These calculated values have been blurred a little, so none is exact

approximate HSE06 gives the first-neighbour pair formed by one C atom in place of a host O atom and N substituting for O in monoclinic HfO2 (P21/c) (remark: C_O–N_O(+7) may not be converged; the host may rearrange around C_O(+6); C_O(+6) may not be converged; the host may rearrange around N_O(+6); N_O(+6) may not be converged; a level of C_O–N_O may be missing) an equilibrium binding energy at the host's own trapped hole's level of -4.05 eV.